Estimates for ideal, clean interfaces

* P63/mmc Co(10-11) on Fddd Ag2SO4(001): ML-predicted r2SCAN+rVV10 (remark: this method failed a lab check: work of separation) work per unit area to separate the interface into two free surfaces 1.43 J/m^2
* film of Rh (001) on β-NaFeO2-type LiGaO2 (100): ML-predicted r2SCAN+rVV10 (remark: this method failed a lab check: a work of adhesion's change between two substrates) reversible work per unit area to separate the interface into two free surfaces 2.36 J/m^2
* LiPd (10-10)/AuSn4 (001) interface: ML-predicted r2SCAN+rVV10 work per unit area to separate the interface into two free surfaces 2.28 J/m^2
* TiGe2 (010)/TaB2 (10-11) interface: ML-predicted r2SCAN+rVV10 work per unit area to separate the interface into two free surfaces 2.26 J/m^2
* Fm-3m BaSe(100) on I4/mmm Ba3In2O6(001): ML-predicted r2SCAN+rVV10 work per unit area to separate the interface into two free surfaces 0.6 J/m^2
* film of Fe (110) on SiC (110) (zinc blende type): ML-predicted r2SCAN+rVV10 (remark: this method failed its lab check) reversible work per unit area to separate the interface into two free surfaces 3.86 J/m^2
* Bi2OS2 (001)/SrTiO3 (100) interface: ML-predicted r2SCAN+rVV10 work per unit area to separate the interface into two free surfaces 1.17 J/m^2
* YCu5 (10-10)/SrCl2 (110) interface: ML-predicted r2SCAN+rVV10 (remark: this method failed a lab check: work of separation) work per unit area to separate the interface into two free surfaces 0.86 J/m^2
* Ti (0001)/NiGe (001) interface: ML-predicted r2SCAN+rVV10 work per unit area to separate the interface into two free surfaces 3.9 J/m^2
* Pb(001) on Al-ended Ti3AlC2(0001) (312 MAX structure): ML-predicted r2SCAN+rVV10 (remark: this method has passed no lab check, and failed one on pairs that react) reversible work per unit area to separate the interface into two free surfaces 1.23 J/m^2
* CoSi2 (110)/Cu2WS4 (001) interface: ML-predicted r2SCAN+rVV10 (remark: this method failed a lab check: work of separation) work per unit area to separate the interface into two free surfaces 0.55 J/m^2
* CuAlS2 (101)/Nb2O5 (001) interface: ML-predicted r2SCAN+rVV10 work per unit area to separate the interface into two free surfaces 0.59 J/m^2
* AlPO4 (10-10)/ScBO3 (10-11) interface: ML-predicted r2SCAN+rVV10 work per unit area to separate the interface into two free surfaces 1.65 J/m^2
* PdSb2 (110)/WSi2 (001) interface: ML-predicted r2SCAN+rVV10 work per unit area to separate the interface into two free surfaces 2.2 J/m^2
* Fm-3m TiC(100) on P42/mnm MnO2(100): ML-predicted r2SCAN+rVV10 (remark: this method failed a lab check: work of separation) work per unit area to separate the interface into two free surfaces 1.98 J/m^2
* P-6m2 ZrTe(11-20) on Fm-3m Rb2O(110): ML-predicted r2SCAN+rVV10 (remark: this method failed a lab check: work of separation) work per unit area to separate the interface into two free surfaces 1.52 J/m^2
* CsPbCl3 (100)/Cu3TaSe4 (100) interface: ML-predicted r2SCAN+rVV10 work per unit area to separate the interface into two free surfaces 0.57 J/m^2
* TbNiSb (100)/Er2O2Se (0001) interface: ML-predicted r2SCAN+rVV10 work per unit area to separate the interface into two free surfaces 1.38 J/m^2
* MgIn2S4 (100)/Sr2TiO4 (001) interface: ML-predicted r2SCAN+rVV10 work per unit area to separate the interface into two free surfaces 0.58 J/m^2
* film of Sn (100) on matlockite-type BiOCl (001): ML-predicted r2SCAN+rVV10 (remark: this method failed a lab check: a work of adhesion's change between two substrates) reversible work per unit area to separate the interface into two free surfaces 0.29 J/m^2
* RuB2 (001)/ZrB2 (10-11) interface: ML-predicted r2SCAN+rVV10 work per unit area to separate the interface into two free surfaces 3.28 J/m^2
* TbHg (110)/Be2C (111) interface: ML-predicted r2SCAN+rVV10 (remark: this method failed a lab check: work of separation) work per unit area to separate the interface into two free surfaces 1.38 J/m^2
* Ti3Al (10-10)/Ni2B (110) interface: ML-predicted r2SCAN+rVV10 work per unit area to separate the interface into two free surfaces 4.65 J/m^2
* BaAg2 (112)/Ta3B2 (110) interface: ML-predicted r2SCAN+rVV10 work per unit area to separate the interface into two free surfaces 2.26 J/m^2